{"compound": "Sr2Ni3CuAs4", "space_group": "P-4m2", "method": "ML-r2SCAN meta-GGA", "elastic constant (C44) [GPa]": 54.3}
{"compound": "Na4Cu2BiP", "space_group": "Amm2", "method": "ML-r2SCAN with spin–orbit coupling", "valence spin splitting [meV]": 0.56}
{"compound": "Ir1 Pd1 Sc3", "space_group": "C2/m", "method": "ML-r2SCAN meta-GGA", "states at the Fermi level [per eV per atom]": 0.653}
{"compound": "BaIn2O4", "space_group": "Cccm", "method": "ML-r2SCAN+rVV10", "transverse sound speed [km/s]": 2.67}
{"compound": "PtAs2 (100) grown on AlInP2 (100) [zincblende (110)], fit 4", "method": "ML-r2SCAN+rVV10", "interface dipole [eV]": 0.35}
{"compound": "Al1 Cu1 F6 Tl1", "space_group": "P-31c", "method": "ML-r2SCAN meta-GGA", "distance to the next conduction band of its spin [eV]": 0.00}
{"compound": "SnO (001)/LuVO4 (100) heterostructure", "method": "ML-r2SCAN+rVV10 with HSE06 band edges", "conduction offset (film less substrate) [eV]": -0.31}
{"compound": "BaSrIn3Ga8", "space_group": "Amm2", "method": "ML-r2SCAN meta-GGA", "elastic constant (C13) [GPa]": 31}